Surrogate-model predictions for known or invented materials:

* ZrNiSi<sub>2</sub>O<sub>7</sub> [P-1]: ML-DFT (r2SCAN) stiffness coefficient c<sub>44</sub> 81.3 GPa
* Mo-Ni-Pt compound MoNi<sub>5</sub>Pt<sub>4</sub> [P4/mmm]: ML-DFT (r2SCAN) stiffness coefficient c<sub>44</sub> 118.5 GPa
* Rh-Cu-Ga compound RhCu<sub>2</sub>Ga<sub>2</sub> [C2/m]: ML-DFT (r2SCAN) stiffness coefficient c<sub>44</sub> 73.4 GPa
* Y3Ir2Ge [P4/mmm]: ML-DFT (r2SCAN) stiffness coefficient c<sub>44</sub> 46.2 GPa
* YBa4Si [P-6m2]: ML-DFT (r2SCAN) stiffness coefficient c<sub>44</sub> 6.4 GPa
* CuAlCrO<sub>4</sub> (copper aluminum chromium oxide) [Imma]: ML-r2SCAN+U stiffness coefficient c<sub>44</sub> 106.6 GPa
* Ti-Nb-Fe-Mo compound TiNb<sub>3</sub>FeMo<sub>3</sub> [P-4n2]: ML-DFT (r2SCAN) stiffness coefficient c<sub>44</sub> 52.9 GPa
* ordered ScMnGe<sub>0.5</sub>Si<sub>0.5</sub> [P4mm]: ML-DFT (r2SCAN) stiffness coefficient c<sub>44</sub> 64.2 GPa